Surrogate-model predictions

According to ML-estimated r²SCAN+rVV10, TaN(11-20) [P-62m] on top of monoclinic CaGa4O7(100) (remark: this method failed a lab check: work of separation) has an ideal work of separation (W_sep) of 1.72 J m-2.

According to ML-estimated r²SCAN+rVV10, tetragonal PdHg(101) on top of bcc W(100) has an ideal work of separation (W_sep) of 3.53 J m-2.

At the ML-estimated r²SCAN+rVV10 level, hexagonal Be(10-10) on top of hexagonal MnAs(10-10) shows an ideal work of separation (W_sep) of 1.91 J m-2.

At the ML-estimated r²SCAN+rVV10 level, cubic Cs2PtCl6(110) on top of monoclinic Cu2SiS3(010) shows an ideal work of separation (W_sep) of 0.35 J m-2.

According to ML-estimated r²SCAN+rVV10, marcasite-type CuSe2(001) on top of trigonal ThCu2P2(10-11) (remark: this method failed a lab check: work of separation) has an ideal work of separation (W_sep) of 1.14 J m-2.

According to ML-estimated r²SCAN+rVV10, hexagonal NbN(10-11) on top of tetragonal TiH2(101) has an ideal work of separation (W_sep) of 3.1 J m-2.

At the ML-estimated r²SCAN+rVV10 level, the Ni(111)/LaGaO3(120) interface (remark: this method failed a lab check: a work of adhesion's change between two substrates) shows a separation work of 1.54 J m-2.

At the ML-estimated r²SCAN+rVV10 level, tetragonal Sr2Nb5O9(001) on top of C15 ScNi2(111) shows an ideal work of separation (W_sep) of 2.82 J m-2.

According to ML-estimated r²SCAN+rVV10, cubic Mo3Si(110) on top of fcc Ni(111) has an ideal work of separation (W_sep) of 4.33 J m-2.

At the ML-estimated r²SCAN+rVV10 level, the Ce(001)/Ti5Si3(10−10) interface (remark: this method has passed no lab check, and failed one on pairs that react) shows a separation work of 2.7 J m-2.

At the ML-estimated r²SCAN+rVV10 level, P63/mmc Hf2S(0001) on Fm-3m K2O(111) (remark: this method failed a lab check: work of separation) shows an ideal work of separation (W_sep) of 0.74 J m-2.

At the ML-estimated r²SCAN+rVV10 level, hexagonal PrBr3(10-10) on top of antifluorite Be2C(111) shows an ideal work of separation (W_sep) of 0.24 J m-2.

At the ML-estimated r²SCAN+rVV10 level, cubic SrMg(110) on top of cubic CdS(110) (remark: this method failed a lab check: work of separation) shows an ideal work of separation (W_sep) of 1.68 J m-2.

According to ML-estimated r²SCAN+rVV10, tetragonal Zr3Te(110) on top of cubic Pd3Sn(110) has an ideal work of separation (W_sep) of 4.59 J m-2.

At the ML-estimated r²SCAN+rVV10 level, R-3m Ca2PI(10-14) on I-42m Cu2WS4(001) shows an ideal work of separation (W_sep) of 0.32 J m-2.

According to ML-estimated r²SCAN+rVV10, P3121 IrGe4(10-11) on Pm-3n Cr3Si(100) has an ideal work of separation (W_sep) of 3.44 J m-2.

At the ML-estimated r²SCAN+rVV10 level, cubic NiMnSb(100) on top of half-Heusler TaRuSb(100) (remark: this method failed a lab check: work of separation) shows an ideal work of separation (W_sep) of 2.95 J m-2.

According to ML-estimated r²SCAN+rVV10, monoclinic Ni3Sn4(001) on top of half-Heusler LiAlSi(110) (remark: this method failed a lab check: work of separation) has an ideal work of separation (W_sep) of 1.69 J m-2.

At the ML-estimated r²SCAN+rVV10 level, fcc Pt(100) on top of Heusler Co2MnSn(100) shows an ideal work of separation (W_sep) of 5.12 J m-2.

At the ML-estimated r²SCAN+rVV10 level, δ-ZnCl2(010) on top of tetragonal Sr2TiO4(001) shows an ideal work of separation (W_sep) of 0.76 J m-2.

At the ML-estimated r²SCAN+rVV10 level, cubic V3Sb(100) on top of cubic BAs(100) (remark: this method failed a lab check: work of separation) shows an ideal work of separation (W_sep) of 3.67 J m-2.

According to ML-estimated r²SCAN+rVV10, hexagonal Ti(0001) on top of rhombohedral Sb(0001) has an ideal work of separation (W_sep) of 1.87 J m-2.

At the ML-estimated r²SCAN+rVV10 level, I4/mmm Pt2Si(101) on I4/mmm Dy2O2Te(102) (remark: this method failed a lab check: work of separation) shows an ideal work of separation (W_sep) of 1.23 J m-2.

According to ML-estimated r²SCAN+rVV10, cubic IrP3(100) on top of cubic AgBr(100) has an ideal work of separation (W_sep) of 0.68 J m-2.